Values estimated by a neural network for known or invented materials (not first-principles results).

Cl6KLiPu (No. 163) / ML-HSE06 / predicted band gap: 2.81 eV
Ba2HfOS3 (Immm) / ML-DD-r2SCANH with spin-orbit coupling / predicted band gap: 3.03 eV